{"formula": "CaPtCu", "sg": "Cm", "xc": "ML-DFT-r2SCAN", "free-carrier plasma frequency [eV]": 3.95}
{"formula": "YFeGeRh", "sg": "I4/mmm, tetragonal", "xc": "ML-DFT-r2SCAN", "free-carrier plasma frequency [eV]": 2.32}